Estimates for ideal, clean interfaces

compound & theory & remark & result \\
\hline
PdCoO$_{2}$(0001)/PbS(111) & ML-r²SCAN+rVV10 & this method failed a lab check: work of separation & work of interfacial separation 1.44 J/m² \\
Ag(110)/NdS(100) & ML-r²SCAN+rVV10 & - & work of interfacial separation 1.31 J/m² \\
Cmcm HfTe5(010) on Fm-3m ScSe(100) & ML-r²SCAN+rVV10 & - & work of interfacial separation 0.57 J/m² \\
HfTe$_{5}$(010)/SmRh(100) & ML-r²SCAN+rVV10 & - & work of interfacial separation 2.05 J/m² \\
LaRu$_{2}$(110)/Ru$_{4}$Si$_{3}$(001) & ML-r²SCAN+rVV10 & - & work of interfacial separation 4.49 J/m² \\
PdHg(111)/hexagonal Co(0001) & ML-r²SCAN+rVV10 & - & work of interfacial separation 2.82 J/m² \\
BaZnOS(011)/MgTe(11-20) & ML-r²SCAN+rVV10 & - & work of interfacial separation 0.5 J/m² \\
In(101) on PbWO4(001) (scheelite structure) & ML-r²SCAN+rVV10 & this method failed a lab check: a work of adhesion's change between two substrates & work of separation (WoS) 0.46 J/m² \\
YSF(10-10)/tetragonal BaTiO$_{3}$(100) & ML-r²SCAN+rVV10 & - & work of interfacial separation 0.53 J/m² \\
Nb$_{3}$Sn(111)/Bi(0001) & ML-r²SCAN+rVV10 & - & work of interfacial separation 1.86 J/m² \\
Pm-3m CuAu3(111) on Pbcm PbO(100) & ML-r²SCAN+rVV10 & this method failed a lab check: work of separation & work of interfacial separation 0.63 J/m² \\
InBi(102)/YTaO$_{4}$(001) & ML-r²SCAN+rVV10 & this method failed a lab check: work of separation & work of interfacial separation 0.47 J/m² \\
FeAl$_{3}$Si$_{2}$(001)/YbIn(100) & ML-r²SCAN+rVV10 & - & work of interfacial separation 2.38 J/m² \\
NbTe$_{2}$(20-1)/CoGe(001) & ML-r²SCAN+rVV10 & - & work of interfacial separation 1.4 J/m² \\
V$_{3}$Ge(100)/SmRh(110) & ML-r²SCAN+rVV10 & - & work of interfacial separation 3.17 J/m² \\
FePt(001)/CuSe$_{2}$(010) & ML-r²SCAN+rVV10 & - & work of interfacial separation 2.91 J/m² \\
YPd$_{3}$(100)/Mg$_{2}$NF(001) & ML-r²SCAN+rVV10 & this method failed a lab check: work of separation & work of interfacial separation 2.01 J/m² \\
P63/mmc AuSn(0001) on R-3m Sb(0001) & ML-r²SCAN+rVV10 & - & work of interfacial separation 1.2 J/m² \\
R-3m Bi(0001) on I4/mcm Cr5B3(112) & ML-r²SCAN+rVV10 & - & work of interfacial separation 2.13 J/m² \\
BaAg$_{2}$(011)/Ag$_{3}$Sn(001) & ML-r²SCAN+rVV10 & - & work of interfacial separation 1.37 J/m² \\
Pm-3m Pd3Sn(110) on P4/mmm TiAl(101) & ML-r²SCAN+rVV10 & - & work of interfacial separation 3.7 J/m² \\
fcc Co(100)/Ir$_{2}$Si(100) & ML-r²SCAN+rVV10 & - & work of interfacial separation 3.96 J/m² \\
NaTmS$_{2}$(10-14)/orthorhombic BaTiO$_{3}$(010) & ML-r²SCAN+rVV10 & - & work of interfacial separation 0.83 J/m² \\
Im-3m Ta(110) on R-3m Pt3Te4(0001) & ML-r²SCAN+rVV10 & - & work of interfacial separation 2.22 J/m² \\